Machine-learning estimates, not calculations

With surrogate r²SCAN+rVV10, we obtain for SrCl2 (111)/KAuO2 (010) a work of separation of 0.14 J/m².
Calculations on TiSi2 (010) [Cmcm]/InAs (110) with surrogate r²SCAN+rVV10 (remark: this method failed a lab check: work of separation) yield a work of separation of 1.58 J/m².
With surrogate r²SCAN+rVV10, we obtain for Pnma Fe3C(110) on I4/mmm Pr2O2Te(101) (remark: this method failed a lab check: work of separation) a work of separation of 1.43 J/m².
With surrogate r²SCAN+rVV10, we obtain for Pt (100)/PtGe2 (101) a work of separation of 3.65 J/m².
With surrogate r²SCAN+rVV10, we obtain for F-43m Li2AgSb(110) on I41/a BaAu2O4(112) a work of separation of 2.94 J/m².
With surrogate r²SCAN+rVV10, we obtain for Fd-3m Ge(110) on Pnnm InS(010) a work of separation of 1.36 J/m².
Calculations on YB2 (10-11)/Cs2P3 (001) with surrogate r²SCAN+rVV10 (remark: this method failed a lab check: work of separation) yield a work of separation of 0.38 J/m².
Calculations on HfRu (111)/Nb4O5 (201) with surrogate r²SCAN+rVV10 yield a work of separation of 2.98 J/m².